## Sr2Au2Al intermetallic (C2/m)
ML-r²SCAN results
reflectivity at the dip: 50 %

## calcium silver strontium silicide (CaAgSr2Si2) (P-3m1)
ML-r²SCAN results
reflectivity at the dip: 38 %

## TaPd2Cu2 intermetallic (C2/m)
ML-r²SCAN results
reflectivity at the dip: 50 %

## La3SbN (P63/mmc)
ML-r²SCAN+rVV10 results
reflectivity at the dip: 25 %

## Y8Sc12Ir4Pd15Rh6 (C2/m)
ML-r²SCAN results
reflectivity at the dip: 44 %

## Cr5NiRh6 (Immm)
ML-r²SCAN results
reflectivity at the dip: 61 %

## MoNTe (Pmmn)
ML-r²SCAN+rVV10 results
reflectivity at the dip: 39 %

## Mg3Ir2AuZn3 (P-62m)
ML-r²SCAN results
reflectivity at the dip: 48 %

## Hf3Mn3Nb2Pd19 intermetallic (P42/mmc)
ML-r²SCAN results
reflectivity at the dip: 55 %

## Sc4CoSn2 intermetallic (R-3m)
ML-r²SCAN results
reflectivity at the dip: 43 %

## barium lanthanum silicide (BaLaSi10) (Pmmm)
ML-r²SCAN results
reflectivity at the dip: 49 %

## Sc2SnIr3 intermetallic (Cmmm)
ML-r²SCAN results
reflectivity at the dip: 40 %